# Neural-network predictions for materials that may not exist

Calculations on lanthanum magnesium silver arsenide (LaMgAgAs₂) (#156) with ML-r²SCAN yield an electronic permittivity by r2SCAN of 12.1. With ML-HSE, we obtain for Sn₅TeS₄ (#36) an electronic permittivity of 12.0. With ML-r2SCAN and r2SCAN+rVV10, we obtain for AgKTeBr₆ (#149) an electronic permittivity of 4.15. Calculations on rubidium mercury palladium chloride (Rb₂Hg₂PdCl₈) (#12) with ML-r2SCAN and r2SCAN+rVV10 yield an electronic permittivity of 3.32. With ML-HSE, we obtain for strontium zinc tungsten sulfide (Sr₂ZnWS₆) (#14) an electronic permittivity of 8.7. Calculations on C₁₀H₂₄AlNO (#58) with ML-HSE yield an electronic permittivity of 2.34. With ML-r²SCAN, we obtain for CaBi2TiO6 (R3) an electronic permittivity of 5.54. With ML-r2SCAN+U and HSE06, we obtain for As₂HgTiO₆ (#1) an electronic permittivity of 4.21. With ML-HSE, we obtain for tantalum vanadium oxide (TaV₂O₆) (#1) an electronic permittivity of 5.13. Calculations on ZrSrSiO₅ (#15) with ML-r²SCAN yield an electronic permittivity of 3.44. Calculations on Ba2BiPaO6 (C2/m) with ML-r²SCAN yield an electronic permittivity of 4.82. With ML-HSE, we obtain for SnV₅PrCs₂GeO₁₈ (#6) an electronic permittivity of 3.39.